All results below come from a machine-learned surrogate that estimates what the named method would give; none is a calculation or measurement. Some random noise has been added.

As for an interstitial Mn atom sitting between the ScSi film and the SiGe(001) surface (remark: an idealized interface), the segregation energy (energy change on moving the dopant from inside the semiconductor to its most stable interface site) with ML-estimated DFT-r2SCAN comes out at -2.9 eV.
Note that the ML-estimated DFT-HSE06 pair binding energy (energy cost of separating the pair) for neutral defects for Zr_i-Na_Ga in monoclinic InGaZnO4 (P2/m, ordered alloy) is 5.94 eV.
This section concerns the B–La complex (BSi–LaSi) in diamond cubic elemental silicon, whose association energy for neutral defects (positive means attraction) in ML-estimated DFT-HSE06 is 0.9 eV.
At the ML-estimated DFT-HSE06 level, the binding energy of the complex (> 0 is attractive) for neutral pair from neutral constituents for a complex of a Li interstitial defect and a vacancy on the Sc sublattice in C-type scandia is 6.2 eV.
In the ML-estimated DFT-HSE06 description of interstitial Na next to interstitial Na in diamond-cubic Ge (Fd-3m), the pairing energy (positive means attraction) for neutral pair from neutral constituents is 0.7 eV.
Modelling a pair made of interstitial Mn and substitutional Re in cubic C (Fd-3m) with ML-estimated DFT-HSE06, one finds that the binding energy (positive if they attract) (between neutral defects) is 4.96 eV.
With ML-estimated DFT-HSE06, the binding energy Eb (positive if bound) for neutral defects for an interstitial Cr atom adjacent to Co replacing Ga in zincblende gallium phosphide (F-43m, no. 216) is 2.1 eV.
Method: ML-estimated DFT-r2SCAN; property: dopant segregation energy (positive if the dopant prefers the semiconductor interior to every interface site); structure: an interface between Hf5Ge3 and Si(110) containing substitutional As on the Si site (remark: an idealized interface); value: about -0.7 eV.
ML-estimated DFT-r2SCAN segregation energy (energy change on moving the dopant from inside the semiconductor to its most stable interface site) for As substituting for Ge at the interface between Ag and Ge(110) (remark: an idealized interface): about -0.92 eV.
The ML-estimated DFT-HSE06 prediction for the complex binding energy (isolated defects minus complex) for neutral defects of Hf on Si's site next to Ta on Si's site in diamond cubic Si (Fd-3m) is about 2.3 eV.
With the ML-estimated DFT-HSE06 functional, the binding energy of the complex for neutral pair from neutral constituents (positive = bound) for the C_{Ge}-S_{i} associate in germanium works out to 1.2 eV.
